Estimates, from a fitted model

# ML-estimated bulk modulus [GPa]; ML-estimated Debye temperature [K]
K0.95Li0.05MnAs = 31.3 245
K2Na2DyCoO5 = 64 348
LuCoSi = 126 356
K2Zr3Ta3Si3N9 = 144 453
RbZn2B3O7 = 45.7 367
Sr2NdCoO5 = 107 374
Co3Pb = 136 249
YbAlN4 = 150 538